Machine-learned estimates follow: all values approximate what the named method would give, and none is a calculation or measurement. Some random noise has been added.

Going by ML-HSE06, the E_bind (neutral pair from neutral constituents, positive if bound) for a defect pair of a substitutional Cr dopant and a substitutional F dopant in silicon (Si) should be about 2.2 eV.
ML-HSE06 binding energy (positive if they attract) (between neutral defects) for a palladium interstitial defect paired with an arsenic-for-carbon substitution in zinc-blende silicon carbide: about 0.7 eV.
Note on Ba on Hf's site next to Se on O's site in monoclinic HfO2 (P21/c): association energy (positive if bound) for neutral pair from neutral constituents with ML-HSE06 is about 1.4 eV.
Question: For an As–Mo defect pair (As_Si–Mo_i) in Si-I, what is the pairing energy for neutral defects (energy cost of separating the pair) in ML-HSE06? Answer: about 0.0 eV.
Result for a single zinc atom replacing Ge at the interface of Ge(001) with an overlayer of Yb3Ge5 (remark: an idealized interface), ML-r2SCAN level, interfacial dopant segregation energy: -1.8 eV.
The interfacial segregation energy (energy at the preferred interface site, taking the semiconductor interior as zero) for the Ta2C (relaxed from COD 8101059)/Si(001) interface with one zinc atom in place of a host Si atom (remark: an idealized interface), according to ML-r2SCAN, is -1.6 eV.
